Surrogate-model predictions

Within ML-predicted r2SCAN, diffusing Pd interstitials with charge +2 in LaAlO3 (rhombohedral) is found to have a rate-limiting migration barrier of 2.34 eV.
The -1 state of vacancy-assisted F on P sites (with V_P) in GaP (zinc-blende) was studied in surrogate HSE06, where its migration enthalpy equals 2.74 eV.
Within ML-predicted HSE06, a nearest-neighbor pair of a hydrogen interstitial and phosphorus on the oxygen site in cuprite Cu2O (remark: shallow levels aren't counted) is found to have a ε(0/-1) above the valence band maximum of 1.96 eV.
The -1 state of Au_int in zinc-blende CdTe was studied in estimated HSE06, where its rate-limiting migration barrier equals 0.74 eV.
The O_C-Zr_Si pair in 4H-SiC [P63mc] was studied in ML-predicted HSE06 (remark: shallow levels aren't counted), where its 0/-1 level relative to the VBM equals 2.69 eV.
Within ML-estimated HSE06, a vacancy of Mo next to interstitial Na in bulk 2H-MoS2 is found to have a pair binding energy at total charge -2 of 1.85 eV.
The F_O-Ta_Al pair in α-Al2O3 was studied in surrogate HSE06 (remark: shallow levels aren't counted), where its E_C − ε(+2/+1) equals 2.91 eV.
The S_N substitutional defect as a nearest neighbour of an extra F atom between lattice sites in cubic BN was studied in estimated HSE06, where its binding energy (positive if they attract) (S_N(+1) + F_i(0) → S_N–F_i(+1)) equals 0.3 eV.
Within surrogate HSE06, a beryllium interstitial beside sodium replacing a hafnium atom in polar orthorhombic HfO2 [Pca21] is found to have an energy lowering upon pairing, Na_Hf(-3) + Be_i(-2) → Na_Hf–Be_i(-5) of -0.4 eV.
Within ML-estimated HSE06, the Ba_Zr-I_O complex in monoclinic ZrO2 is found to have a charge-conserving binding energy for Ba_Zr(0) + I_O(+1) → Ba_Zr–I_O(+1) of 1.32 eV.
Na substituting for Ga immediately neighbouring a single H interstitial in wurtzite GaN [P63mc] was studied in estimated HSE06 (remark: shallow levels aren't counted), where its depth of the 0/-1 level below the CBM equals 2.55 eV.
The C_La-V_La complex in hexagonal La2O3 was studied in ML-estimated HSE06 (remark: shallow levels aren't counted), where its E(+1/0) − E_VBM equals 1.14 eV.
Within surrogate HSE06, C on Sb's site next to Li on Ga's site in zinc-blende GaSb is found to have a complex binding energy with E_F at the conduction band's bottom of -0.18 eV.
Within ML-HSE06, a complex of Be replacing a Ga atom and a W_Ga substitution in zinc-blende GaAs [F-43m] (remark: shallow levels aren't counted) is found to have a E_C − ε(+2/+1) of 0.95 eV.
Within ML-HSE06, a Zn_Ti substitution beside niobium at a titanium site in anatase (TiO2) is found to have a binding energy of the complex formed via Nb_Ti(+1) + Zn_Ti(-2) → Nb_Ti–Zn_Ti(-1) of 0.28 eV.
A complex of a Ba_Si substitution and a gallium atom occupying a silicon site in quartz (SiO2) [P3221] was studied in ML-estimated HSE06, where its fixed-charge binding energy (q = -2) equals -0.12 eV.
Within ML-HSE06, the La_Hf-Be_i pair in hafnon, HfSiO4 (remark: shallow levels aren't counted) is found to have a +1/-1 ionization level above the VBM of 5.31 eV.
Cu on Be's site next to interstitial C in wurtzite BeO was studied in surrogate HSE06, where its E_B (neutral) equals 2.2 eV.
A complex of indium on the tin site and silicon at a tin site in rutile SnO2 [P42/mnm] was studied in ML-HSE06, where its pair binding energy at total charge +1 equals 0.64 eV.
The -2 state of C-site Ti with an adjacent C vacancy in C [Fd-3m] (diamond-cubic) was studied in ML-predicted r2SCAN, where its migration barrier equals 8.32 eV.
Within surrogate HSE06, a complex of an As atom occupying a Ca site and Si on the Ca site in fluorite CaF2 (remark: shallow levels aren't counted) is found to have a thermodynamic +1/-1 level above the valence band of 6.26 eV.
Ta on In's site next to W on In's site in bixbyite In2O3 [Ia-3] was studied in ML-predicted HSE06 (remark: shallow levels aren't counted), where its transition level above valence band (+4/+3) equals 2.31 eV.
Within ML-predicted HSE, a complex of substitutional F and vanadium in an interstitial position in diamond cubic elemental silicon is found to have a pairing energy (F(Si)^{+} + vanadium(i)^{+} -> (F(Si)–vanadium(i))^{2+}, positive = bound) of 1.39 eV.
A nearest-neighbor pair of a F interstitial and Ca substituting for Zn in zincite (ZnO) was studied in ML-HSE06 (remark: shallow levels aren't counted), where its 0/-1 charge-state transition energy above the VBM equals 0.62 eV.